These calculated values have been blurred a little, so none is exact

With approximate HSE06, we obtain for a calcium divacancy (VCa–VCa) in calcium fluoride CaF2 in Fm-3m, No. 225 (remark: the host may rearrange around v_Ca–v_Ca(-2)) a pair binding energy for (v_{Ca}-v_{Ca})[-2] formed from v_{Ca}[-1] + v_{Ca}[-1] (energy released on pairing) of 1.17 eV.
Calculations on Cl migration by the interstitial mechanism in Al2O3 in R-3c (corundum, charge +1) with approximate HSE06 yield a migration energy (Em) for three-dimensional transport of 1.4 eV.
Calculations on a pair made of lanthanum-site yttrium and lanthanum-site yttrium (YLa–YLa) in A-type La2O3 with approximate HSE06 yield an ε(0/+1) − Ev of 0.57 eV.
With approximate HSE06, we obtain for oxygen-site sulfur (SO) in beta-Ga2O3 in C2/m, No. 12 (remark: S_O(+4) may not be converged; the host may rearrange around S_O(+4)) an ε(+2/+4) − Ev of 1.49 eV.
Calculations on Ga on Ge's site next to N on O's site in rutile GeO2 in P42/mnm with approximate HSE06 yield a pair binding energy for (Ga_{Ge}-N_{O})[-1] formed from Ga_{Ge}[-1] + N_{O}[0] (energy released on pairing) of 0.04 eV.
Calculations on v_{In}-mediated Sn_{In} diffusion in indium phosphide InP (2- charge state) with approximate r2SCAN yield a migration energy (Em) for three-dimensional transport of 1.14 eV.
Calculations on a pair made of silicon-site vanadium and silicon-site scandium in 4H-SiC in P6_3mc, No. 186 with approximate HSE06 yield an ε(-1/0) − Ev of 1.63 eV.
With approximate HSE06, we obtain for a pair made of hafnium-site scandium and hafnium-site gallium (ScHf–GaHf) in hafnium zirconium oxide HfZrO4 in Pc, No. 7 (atomically ordered alloy) (remark: the host may rearrange around Ga_Hf–Sc_Hf(+1); a lower state of Ga_Hf–Sc_Hf(+1) may be missing; the host may rearrange around Ga_Hf–Sc_Hf(0)) an ε(0/+1) − Ev of 0.65 eV.
Calculations on a pair made of gallium-site lithium and gallium-site boron (LiGa–BGa) in gallium nitride GaN with approximate HSE06 yield an ε(-2/-1) − Ev of 1.74 eV.
With approximate HSE06, we obtain for a pair made of a missing oxygen atom and hafnium-site titanium (VO–TiHf) in monoclinic HfO2 a pair binding energy for neutral defects (energy released on pairing) of 1.4 eV.
With approximate HSE06, we obtain for a pair made of oxygen at an interstitial site and tin on a lattice site (O_{i}–Sn_{Si}) in Si a pair binding energy for EF at the CBM (energy released on pairing) of -0.29 eV.
With approximate HSE06, we obtain for a pair made of tin-site zinc and tin-site gallium (ZnSn–GaSn) in rutile SnO2 in P4_2/mnm, No. 136 (remark: the host may rearrange around Ga_Sn–Zn_Sn(0); the host may rearrange around Ga_Sn–Zn_Sn(-1)) an Ec − ε(-1/0) of 1.39 eV.
Calculations on a pair made of phosphorus-site tellurium and phosphorus-site nitrogen (TeP–NP) in gallium phosphide GaP with approximate HSE06 (remark: the host may rearrange around N_P–Te_P(-1)) yield a pair binding energy for (N_{P}-Te_{P})[-1] formed from N_{P}[0] + Te_{P}[+1] + 2 e⁻ (energy released on pairing) of 0.7 eV.
Calculations on a pair made of fluorine at an interstitial site and silicon-site arsenic (F_{i}–As_{Si}) in alpha-quartz SiO2 with approximate HSE06 (remark: F_i can rearrange into a lower defect) yield a pair binding energy for (As_{Si}-F_{i})[+1] formed from As_{Si}[+1] + F_{i}[0] (energy released on pairing) of 0.28 eV.
With approximate HSE06, we obtain for a pair made of oxygen-site nitrogen and oxygen-site fluorine (NO–FO) in HfSiO4 in I4_1/amd, No. 141 an ε(+2/+3) − Ev of 1.02 eV.
With approximate HSE06, we obtain for a pair made of hydrogen at an interstitial site and tin-site yttrium (H_{i}–Y_{Sn}) in tetragonal SnO a pair binding energy for EF at the CBM (energy released on pairing) of 2.07 eV.
Calculations on a pair made of a missing oxygen atom and zinc-site magnesium (VO–MgZn) in zinc oxide ZnO with approximate HSE06 yield a pair binding energy for (Mg_{Zn}-v_{O})[0] formed from Mg_{Zn}[0] + v_{O}[0] (energy released on pairing) of -0.1 eV.
With approximate HSE06, we obtain for In on Cd's site next to Na on Cd's site in zinc-blende CdTe in F-43m a pair binding energy for neutral defects (energy released on pairing) of 1.73 eV.
With approximate HSE06, we obtain for a pair made of fluorine at an interstitial site and zirconium-site calcium (F_{i}–Ca_{Zr}) in monoclinic ZrO2 (remark: Ca_Zr–F_i(-1) can rearrange into a lower defect; the host may rearrange around Ca_Zr–F_i(-1); Ca_Zr–F_i can rearrange into a lower defect; the host may rearrange around Ca_Zr(0); F_i can rearrange into a lower defect) a pair binding energy for (Ca_{Zr}-F_{i})[-1] formed from Ca_{Zr}[0] + F_{i}[-1] (energy released on pairing) of 1.86 eV.
Calculations on carbon interstitial migration in wurtzite BeO (2- charge state) with approximate r2SCAN yield a migration energy (Em) for three-dimensional transport of 1.58 eV.
Calculations on C on N's site next to a vacancy of B in h-BN in P63/mmc with approximate HSE06 (remark: C_N–v_B(-3) may not be converged; C_N–v_B can rearrange into a lower defect; v_B can rearrange into a lower defect) yield a pair binding energy for (C_{N}-v_{B})[-3] formed from C_{N}[-1] + v_{B}[-2] (energy released on pairing) of -0.85 eV.
With approximate HSE06, we obtain for a pair made of hydrogen at an interstitial site and oxygen-site nitrogen (H_{i}–N_{O}) in cuprite Cu2O a pair binding energy for (N_{O}-H_{i})[0] formed from N_{O}[-1] + H_{i}[+1] (energy released on pairing) of 2.16 eV.
With approximate HSE06, we obtain for a pair made of a silicon-on-nitrogen antisite and a silicon-on-nitrogen antisite (SiN–SiN) in beta-Si3N4 an ε(-2/0) − Ev of 5.16 eV.
Calculations on C on Ge's site next to S on Ge's site in diamond-cubic Ge in Fd-3m with approximate HSE06 yield a pair binding energy for (C_{Ge}-S_{Ge})[+1] formed from C_{Ge}[0] + S_{Ge}[+1] (energy released on pairing) of 0.87 eV.
Calculations on a pair made of hydrogen at an interstitial site and silicon-site aluminum (H_{i}–Al_{Si}) in zircon (ZrSiO4) with approximate HSE06 yield a pair binding energy for neutral defects (energy released on pairing) of 6.27 eV.
With approximate r2SCAN, we obtain for nitrogen interstitial migration in zinc blende BAs (1+ charge state) a migration energy (Em) for three-dimensional transport of 1.31 eV.
With approximate HSE06, we obtain for a pair made of the oxygen self-interstitial and gallium-site silicon (O_{i}–Si_{Ga}) in indium gallium zinc oxide InGaZnO4 in P2/m, No. 10 (atomically ordered alloy) a pair binding energy for (Si_{Ga}-O_{i})[+1] formed from Si_{Ga}[+1] + O_{i}[0] (energy released on pairing) of -0.08 eV.
Calculations on germanium interstitial migration in zinc telluride ZnTe (neutral charge state) with approximate HSE06 (remark: The lowest form's or the saddle's largest moves, in the smaller cell and then in HSE06, add up to over 0.8 Å, so HSE06's value is less sure) yield a migration energy (Em) for three-dimensional transport of 0.13 eV.
Calculations on a vacancy of Sc next to interstitial H in cubic Sc2O3 in Ia-3 with approximate HSE06 yield an ε(-2/0) − Ev of 1.76 eV.
Calculations on a vacancy of Ge next to a vacancy of Si in zinc-blende SiGe in F-43m (an ordered alloy) with approximate HSE06 (remark: v_Ge–v_Si can rearrange into a lower defect; v_Ge(-1) can rearrange into a lower defect) yield a pair binding energy for (v_{Ge}-v_{Si})[-2] formed from v_{Ge}[-1] + v_{Si}[-1] (energy released on pairing) of 1.11 eV.
Calculations on a pair made of the oxygen self-interstitial and indium-site gallium (O_{i}–Ga_{In}) in bixbyite In2O3 in Ia-3, No. 206 with approximate HSE06 yield an ε(0/+1) − Ev of 1.64 eV.
With approximate HSE06, we obtain for Be on Ga's site next to Ga on As's site in zinc-blende GaAs in F-43m a pair binding energy for (Be_{Ga}-Ga_{As})[+1] formed from Be_{Ga}[-1] + Ga_{As}[+1] + h⁺ (energy released on pairing) of 0.38 eV.